These calculated values have been blurred a little, so none is exact.

The approximate r2SCAN+rVV10 with HSE06 band edges prediction for the conduction band offset ΔE_c (positive if lower in CeO2) of cubic CeO2(111) with an ε-GaSe(0001) overlayer is about -0.29 eV.
For Sn in place of Al or Ga at the interface of AlN on GaN(0001) (2.85×10¹⁴ per cm²), approximate hybrid DFT (HSE06) gives the impurity segregation energy (interface minus bulk GaN) as 0.1 eV.
For a system consisting of monolayer ZrNCl stacked on monolayer MoSi2N4 (remark: this method failed a lab check: barrier for holes), the approximate r2SCAN+rVV10 with HSE06 band edges valence band offset ΔE_v (positive if lower in ZrNCl) is about 1.66 eV.
Evaluating the single-vacancy formation energy for Pt migration by the vacancy mechanism in Nb (Im-3m, bcc, on Nb's site, paired with a vacancy of Nb) with approximate DFT (r2SCAN) gives about 3.30 eV.
Result for In2Se3-tet on MoSSe, approximate r2SCAN+rVV10 with HSE06 band edges level, conduction band offset ΔE_c (positive if lower in MoSSe): -0.5 eV.
At the approximate r2SCAN+rVV10 with HSE06 band edges level, the valence band offset ΔE_v (positive if lower in CuInS2) for tetragonal CuInS2(101) with an orthorhombic Ca2SnO4(111) overlayer is -2.8 eV.
The value we adopt for the approximate r2SCAN (VASP, unrelaxed) segregation energy relative to the bulk of a-Ti0.50(Si,Ge)0.50/Si0.5Ge0.5 interface model 10 with Ga_Ge in plane 3 (site 3, first shell of 2 Ge and 2 Si) is about -0.11 eV.
In approximate HSE06 with spin–orbit coupling, the segregation energy relative to the bulk associated with S for Si in the film (site 15, with 6 Ti and 2 Si as neighbours) at a contact of amorphous Ti0.50Si0.50 on Si, wide sample 8 is -1.97 eV.
Entry for substitutional Si on the Al site paired with substitutional Si on the Al site (Si_Al–Si_Al) in w-AlN: approximate hybrid DFT (HSE06) complex binding energy for (Si_Al-Si_Al)^{×} formed from Si_Al′ + Si_Al^{•} (positive if bound) = about 0.78 eV.
